ML-DFT-r2SCAN predicts that a neutral S vacancy (V_S) in Te₂S₃ (C2/m) (sulfur-rich environment) has a ΔE_f of 0.42 eV.
ML-r²SCAN+U predicts that TiCs₄O₄ (P4̄2₁c) has a G of 8.4 GPa.
ML-r²SCAN with HSE06 band edges gives Co on diamond(110) (remark: this method failed a lab check) a Schottky barrier to the conduction band of 4.28 eV.
ML-r²SCAN, from the Fermi surface gives Mn₉Si₂B₈ (Immm) a mean plasma energy ħω_p of 2.31 eV.
ML-DFT-r2SCAN predicts that CdSe (101̄0) with a Be₄B overlayer has an interfacial energy of 0.99 J m⁻².
ML-r²SCAN+U predicts that Ti₂MnSr₃O₉ (P6₃mc) has a valence-band hole effective mass of 2.26 m_0.
ML-r²SCAN+rVV10 with HSE06 band edges predicts that Fm-3m Pt(100) on Pn-3m Cu2O(110) (remark: this method failed a lab check) has a Schottky barrier to the conduction band of 1.08 eV.
ML-DFT-r2SCAN predicts that the (110) surface plane of IrYCa₂O₆ (P2₁/c) has a surface energy σ of 1.35 J m⁻².
ML-r²SCAN+rVV10 predicts that GaAlH₂Se₂S₂ (Pcca) has a valence-band hole effective mass of 1.32 m_0.
ML-DFT-r2SCAN predicts that PuTl₂Li₂S₄ (C2/m) has an E_f of -1.28 eV per atom.
ML-r²SCAN+rVV10 predicts that the Ti (0001)/Ba₂ZnSb₂ (010) interface (remark: this method failed a lab check) has a work of separation per unit area of 1.49 J m⁻².
ML-DFT-r2SCAN predicts that Hg₇ZnSr₃₂O₄₀ (Pc) has a G of 37.8 GPa.
ML-r²SCAN+rVV10 gives Pnma Sr3SiO(100) on R-3m KLaO2(10-14) (remark: this method failed a lab check) a work of separation per unit area of 0.65 J m⁻².
an ML model of a dielectric-dependent hybrid + spin-orbit coupling gives the β-Al₀.₅In₀.₅GaO₃/β-AlGaO₃ heterojunction (substrate: β-Ga₂O₃(010)) (remark: this method failed a lab check) a hole barrier from the first layer into the second layer of 0.22 eV.
ML-HSE06, on the structure from r²SCAN+U gives MoCu₂O₄ (I4̄2d) a high-frequency relative permittivity of 4.99.
ML-r²SCAN+rVV10 with HSE06 band edges gives the Ta₂N (101̄0)/ZnSe (110) interface (remark: this method failed a lab check) a Schottky barrier to the conduction band of 0.61 eV.